ML estimates (not calculations):

At the ML-r2SCAN meta-GGA level, a Ru/BAs(110) stack shows an interfacial energy per unit area (γ_int) of 1.54 J/m2.
At the ML-r2SCAN meta-GGA level, Hf2Ni on InGaP2(110) shows an interfacial energy per unit area (γ_int) of -0.46 J/m2.
At the ML-r2SCAN meta-GGA level, a TaSn2/3C-SiC(110) stack shows an interfacial energy per unit area (γ_int) of 2.28 J/m2.
According to ML-r2SCAN meta-GGA, a VSn2/InGaAs2(001) stack has an interfacial energy per unit area (γ_int) of 0.68 J/m2.
According to ML-r2SCAN meta-GGA, a Lu/Si(100) stack, with segregated S has an interfacial energy per unit area (γ_int) of -2.09 J/m2.
At the ML-r2SCAN meta-GGA level, a TaRu/6H-SiC(000-1) stack shows an interfacial energy per unit area (γ_int) of 1.21 J/m2.
According to ML-r2SCAN meta-GGA, Pt3Sn on Ge(110) has an interfacial energy per unit area (γ_int) of -0.26 J/m2.
According to ML-r2SCAN meta-GGA, a Co2P/InGaAs2(001) stack has an interfacial energy per unit area (γ_int) of 1.31 J/m2.